{"formula": "Cs3RbEu4Mo8O32", "sg": "No. 5", "case": "Eu_i", "xc": "ML-HSE06", "remark": "further charges may be stable", "ε(1+/0) − E_v [eV]": 3.09}
{"formula": "GaAs–ZnSTe (Te fraction 0.375) heterointerface on a (001) GaAs substrate", "xc": "ML-HSE06+SOC", "remark": "this method failed a lab check", "E_v(GaAs) - E_v(ZnS0.625Te0.375) [eV]": 0.45}
{"formula": "CoAl(110) on C-terminated Ti3AlC(111) (antiperovskite type)", "xc": "ML-r²SCAN+rVV10", "remark": "this method failed a lab check", "work of separation [J m⁻²]": 4.35}
{"formula": "CaNiZnGa2", "sg": "P4/mmm", "xc": "ML-r2SCAN", "shear modulus G [GPa]": 41.3}
{"formula": "Si2B3MoP5", "sg": "R3m", "xc": "ML-r2SCAN", "total (electronic + ionic) dielectric constant": 12.3}
{"formula": "Ag3H13C16N5OF3", "sg": "No. 8", "xc": "ML-HSE06", "estimated bandgap [eV]": 3.11}
{"formula": "Mg2HgCdSe4", "sg": "No. 121", "case": "Pm_Mg", "xc": "ML-r²SCAN+rVV10 with HSE06 band edges", "remark": "further charges may be stable; 4f levels left out", "ε(1+/0) − E_v [eV]": 1.95}
{"formula": "CuAlP2S6", "sg": "No. 5", "xc": "ML-r2SCAN", "r2SCAN-calculated ε_inf": 6.22}
{"formula": "amorphous Si18As7Te35Se40", "xc": "an ML model of a learned potential", "density [g/cm3]": 4.18}
{"formula": "V2Co2Au", "sg": "No. 127", "xc": "ML-r2SCAN", "estimated bandgap [eV]": 0.00}
{"formula": "Pm-3m RuAl(100) on I4/mmm Bi2O2Se(101)", "xc": "ML-r²SCAN+rVV10 with HSE06 band edges", "remark": "this method failed a lab check", "n-type Schottky barrier [eV]": -0.47}
{"formula": "PdCoO2(01-12) (R-3m)/LaRhO3(110) (Pnma) stack", "xc": "ML-r²SCAN+rVV10 with HSE06 band edges", "remark": "this method failed a lab check", "n-type Schottky barrier [eV]": 1.13}
{"formula": "H in Ta at 450 K", "xc": "ML-r2SCAN", "Gibbs energy of GB segregation [eV]": -0.63}
{"formula": "BaTi3Bi4", "sg": "Fmmm", "case": "(001) surface", "xc": "ML-r2SCAN", "γ_surf [J m⁻²]": 0.36}
{"formula": "Zn4OS3", "sg": "No. 215", "case": "one sulfur and one zinc atom with their lattice sites swapped, charge: 0", "xc": "ML-r2SCAN", "E_f (close antisite pair) [eV]": 6.07}
{"formula": "2L-TaNiSe3", "xc": "ML-r²SCAN+rVV10", "remark": "this method failed a lab check", "work of separation [J m⁻²]": 0.339}